interface of CaZrO3 with KTaO3, strained to K0.5Ag0.5TaO3 (001) / an ML model of a dielectric-dependent hybrid + spin-orbit coupling (remark: this method failed a lab check) / conduction band step from CaZrO3 to KTaO3: -2.16 eV
interface of CaxPb1−xHfO3 (x = 0.5) with KNbO3, strained to NaSbO3 (001) / an ML model of a dielectric-dependent hybrid + spin-orbit coupling (remark: this method failed a lab check) / conduction band step from Ca0.5Pb0.5HfO3 to KNbO3: -2.47 eV
FrTa0.75Nb0.25O3/BaTiO3 on KTaO3(001) / an ML model of a dielectric-dependent hybrid + spin-orbit coupling (remark: this method failed a lab check) / conduction band step from FrTa0.75Nb0.25O3 to BaTiO3: -0.08 eV
CaZrO3/BaHf0.75Sn0.25O3 on SrSnO3(001) / an ML model of a dielectric-dependent hybrid + spin-orbit coupling (remark: this method failed a lab check) / conduction band step from CaZrO3 to BaHf0.75Sn0.25O3: 0.08 eV
β-Al1.5Ga0.5O3/β-AlIn0.25Ga0.75O3 on β-Ga2O3(−201) / an ML model of a dielectric-dependent hybrid + spin-orbit coupling (remark: this method failed a lab check) / conduction band step from β-Al1.5Ga0.5O3 to β-AlIn0.25Ga0.75O3: -0.56 eV
interface of BaTiO3 with PbSnO3, strained to LaInO3 (001) / an ML model of a dielectric-dependent hybrid + spin-orbit coupling (remark: this method failed a lab check) / conduction band step from BaTiO3 to PbSnO3: 0.18 eV
interface of AgTaO3 with K0.5Na0.5Ta0.25Nb0.75O3, strained to YSc0.25In0.75O3 (001) / an ML model of a dielectric-dependent hybrid + spin-orbit coupling (remark: this method failed a lab check) / conduction band step from AgTaO3 to K0.5Na0.5Ta0.25Nb0.75O3: -0.60 eV
β-Al0.25Ga1.75O3/β-Ga2O3 on β-Al0.25In0.5Ga1.25O3(010) / an ML model of a dielectric-dependent hybrid + spin-orbit coupling (remark: this method failed a lab check) / conduction band step from β-Al0.25Ga1.75O3 to β-Ga2O3: -0.21 eV